rhombohedral Ag7Th6F31 (R-3, #148) by ML-PBE0, of the electrons alone, at long wavelengths -> real part of the refractive index 1.635
trigonal KPuV2O8 (P-3m1, #164) by ML-HSE06 hybrid DFT -> real part of the refractive index 1.84
rhombohedral Zn3Ga2S6 (R3, #146) by ML-r2SCAN meta-GGA -> real part of the refractive index 2.31
tetragonal Ba3Si2O7 (I4/mmm, #139) by ML-r2SCAN meta-GGA -> real part of the refractive index 1.96
trigonal KMgLuF6 (P-31c, #163) by ML-r2SCAN meta-GGA -> real part of the refractive index 1.377
monoclinic LaSb3O9 (P21/m, #11) by ML-HSE06 hybrid DFT -> real part of the refractive index 1.95
tetragonal ScBr3 (P42nm, #102) by ML-r2SCAN meta-GGA -> real part of the refractive index 1.94
orthorhombic Fr2CuF4 (Cmce, #64) by ML-r2SCAN and HSE06 -> real part of the refractive index 1.578
orthorhombic Ba2ZnSbP (Cmc21, #36) by ML-r2SCAN, of the electrons alone, at long wavelengths -> real part of the refractive index 3.06
trigonal Ca3CoTa2O9 (P-3m1, #164) by ML-HSE06 hybrid DFT -> real part of the refractive index 2.03
monoclinic Sr6InRh(TmO3)6 (P21/m, #11) by ML-r2SCAN meta-GGA -> real part of the refractive index 2.03
Mg3Te2Se (Cc) by ML-r2SCAN and r2SCAN+rVV10 -> real part of the refractive index 2.20
monoclinic PaBr4 (C2/m, #12) by ML-HSE06 hybrid DFT -> real part of the refractive index 1.91
PtSnS (Pca21) by ML-r2SCAN meta-GGA -> real part of the refractive index 4.24
orthorhombic Nd3TaTe7 (C2221, #20) by ML-r2SCAN meta-GGA -> real part of the refractive index 3.60
orthorhombic TlCrW2O8 (Pnma, #62) by ML-HSE06 hybrid DFT -> real part of the refractive index 2.05